* Cr(110) on O-terminated PtCoO2(0001): ML-r2SCAN+rVV10 (remark: this method failed a lab check) contact angle 64 degrees
* TiAl(101) on MoN(0001) (δ-MoN structure): ML-r2SCAN+rVV10 (remark: this method failed a lab check) contact angle 1 degrees
* Sb(0001) on W2C(101): ML-r2SCAN+rVV10 (remark: this method failed a lab check) contact angle 0 degrees
* Sb(0001) on TaSi2(0001): ML-r2SCAN+rVV10 (remark: this method failed a lab check) contact angle 0 degrees
* Sb(0001) on PtSi(111) (MnP structure): ML-r2SCAN+rVV10 (remark: this method failed a lab check) contact angle 0 degrees
* Mo(110) on V-terminated V2AlC(0001): ML-r2SCAN+rVV10 (remark: this method failed a lab check) contact angle 46 degrees
* Pb(111) on Ru-terminated RuSi(111): ML-r2SCAN+rVV10 (remark: this method failed a lab check) contact angle 0 degrees
* CuZn(110) on VC(001): ML-r2SCAN+rVV10 (remark: this method failed a lab check) contact angle 77 degrees